Calculated results with some random noise added

When As migration by the vacancy mechanism in SiC in F-43m (3C, on Si's site, paired with a vacancy of Si, charge +1) is calculated with approximate DFT (r2SCAN) (remark: In r2SCAN the search met a form with two or more host atoms on other elements' sites, 2.7 eV under the path's top; The program warned of excitonic_instability at the lowest form or on the highest hop, so an electronic state may not be the lowest; At the highest saddle the closed shell isn't the lowest electronic state; If the spin changes on the way, to 2 unpaired electrons, the barrier in r2SCAN could be as low as 5.59 eV; If the spin changes on the way, to 2 unpaired electrons, the barrier in HSE06 could be as low as 6.25 eV), the migration barrier in all three dimensions is 5.83 eV.